Mo dissolved in Ru at 650 K by ML-r2SCAN meta-GGA => free energy of grain boundary segregation -0.15 eV
Zn dissolved in Ag at 900 K by ML-r2SCAN meta-GGA => free energy of grain boundary segregation -0.15 eV
Sn dissolved in Ag at 400 K by ML-r2SCAN meta-GGA => free energy of grain boundary segregation -0.17 eV
N in Ta at 400 K by ML-r2SCAN meta-GGA => free energy of grain boundary segregation -1.34 eV
Y dissolved in Co at 550 K by ML-r2SCAN meta-GGA => free energy of grain boundary segregation -1.52 eV
As dissolved in Cu at 400 K by ML-r2SCAN meta-GGA => free energy of grain boundary segregation -0.64 eV
Tl dissolved in Al at 650 K by ML-r2SCAN meta-GGA => free energy of grain boundary segregation -0.75 eV
N dissolved in Pt at 900 K by ML-r2SCAN meta-GGA => free energy of grain boundary segregation -0.31 eV
Te in Al at 500 K by ML-r2SCAN meta-GGA => free energy of grain boundary segregation -1.09 eV
In dissolved in Ir at 600 K by ML-r2SCAN meta-GGA => free energy of grain boundary segregation -0.80 eV
H in Ag at 550 K by ML-r2SCAN meta-GGA => free energy of grain boundary segregation 0.00 eV
Li dissolved in Mo at 900 K by ML-r2SCAN meta-GGA => free energy of grain boundary segregation -0.56 eV
I dissolved in Pt at 800 K by ML-r2SCAN meta-GGA => free energy of grain boundary segregation -0.98 eV
Cr in Mo at 700 K by ML-r2SCAN meta-GGA => free energy of grain boundary segregation -0.39 eV
Ta dissolved in Ti at 500 K by ML-r2SCAN meta-GGA => free energy of grain boundary segregation -0.21 eV
H dissolved in Cu at 700 K by ML-r2SCAN meta-GGA => free energy of grain boundary segregation -0.20 eV
Hf dissolved in Ru at 750 K by ML-r2SCAN meta-GGA => free energy of grain boundary segregation -0.46 eV
Pt dissolved in Rh at 750 K by ML-r2SCAN meta-GGA => free energy of grain boundary segregation -0.22 eV
N dissolved in Al at 800 K by ML-r2SCAN meta-GGA => free energy of grain boundary segregation -0.32 eV
V dissolved in W at 850 K by ML-r2SCAN meta-GGA => free energy of grain boundary segregation -0.15 eV
Tl dissolved in Ag at 500 K by ML-r2SCAN meta-GGA => free energy of grain boundary segregation -0.26 eV
Au dissolved in Cu at 550 K by ML-r2SCAN meta-GGA => free energy of grain boundary segregation -0.33 eV
F in Al at 400 K by ML-r2SCAN meta-GGA => free energy of grain boundary segregation -0.79 eV
Sn dissolved in Al at 500 K by ML-r2SCAN meta-GGA => free energy of grain boundary segregation -0.67 eV
Ca dissolved in Ti at 400 K by ML-r2SCAN meta-GGA => free energy of grain boundary segregation -0.36 eV
Hg in Ni at 600 K by ML-r2SCAN meta-GGA => free energy of grain boundary segregation -0.80 eV
O dissolved in Pt at 400 K by ML-r2SCAN meta-GGA => free energy of grain boundary segregation -0.59 eV
O dissolved in Al at 400 K by ML-r2SCAN meta-GGA => free energy of grain boundary segregation -0.37 eV
V in Pd at 650 K by ML-r2SCAN meta-GGA => free energy of grain boundary segregation -0.08 eV
As dissolved in Co at 600 K by ML-r2SCAN meta-GGA => free energy of grain boundary segregation -0.57 eV
Ga dissolved in Ag at 550 K by ML-r2SCAN meta-GGA => free energy of grain boundary segregation -0.19 eV
Ba in Al at 400 K by ML-r2SCAN meta-GGA => free energy of grain boundary segregation -2.27 eV